The following values are all machine-learning estimates of the named functional's results, rather than calculations or measurements. Some random noise has been added.

For reference, the ML-predicted HSE06 binding energy (neutral pair relative to its separate neutral parts, positive if bound) for the 1NN complex of C at an interstitial site with Cu at a site normally held by Ge in germanium is 1.6 eV.
Note that the ML-predicted HSE06 pairing energy (isolated neutral defects minus neutral pair, positive if bound) for Ta on a host lattice site immediately neighbouring the W_i defect in silicon is 2.01 eV.
Evaluating the pair binding energy for B at a site normally held by Si in the first coordination shell of Mn at an interstitial site in SiGe, ordered as zinc blende (the real alloy is random) (remark: all defects neutral) with ML-predicted HSE06 gives 1.6 eV.
Q: What is the ML-predicted HSE06 defect binding energy (pair and separate parts all uncharged, positive means bound) for Na occupying one Si site directly beside the Ta interstitial in SiGe? A: 2.9 eV.
ML-predicted HSE06 | the nearest-neighbour configuration of a single Co interstitial and S substituting for Si in SiGe, ordered as zinc blende (the real alloy is random) | neutral-pair binding energy | 1.4 eV
The entry for a complex of one vacancy and four Mg on adjoining lattice sites in Ge (Fd-3m) after capturing an extra vanadium atom between lattice sites (remark: all defects neutral) records the ML-predicted HSE06 interstitial trapping energy as about 2.3 eV.
Property: attachment energy (one extra neutral interstitial joining a neutral cluster, positive if bound); system: Ti at an interstitial site added to a vacancy decorated with three Zn on adjacent substitutional sites in Si; ML-predicted HSE06 value: 2.2 eV.
For an extra Ni atom between lattice sites and the Sn_Si substitutional defect side by side in silicon, the binding energy (separated minus paired, all defects neutral) expected from ML-predicted HSE06 is 0.4 eV.
